Estimates for ideal, clean interfaces

Calculations on GdAlO3 (100) with a CsAu (110) overlayer with ML-estimated r2SCAN+rVV10 yield an interface separation energy of 0.44 J/m².